Surrogate-model predictions

Ni(111)/LuIr2(111) by surrogate r2SCAN+rVV10 → work of separation 3.97 J/m²
Ta2Se(001)/TlCl(100) by surrogate r2SCAN+rVV10 (remark: this method failed a lab check: work of separation) → work of separation 0.25 J/m²
Fm-3m CoSi2(111) on Pm-3m TbZn(111) by surrogate r2SCAN+rVV10 → work of separation 3.02 J/m²
PtSi(011)/Al4C3(0001) by surrogate r2SCAN+rVV10 (remark: this method failed a lab check: work of separation) → work of separation 1.84 J/m²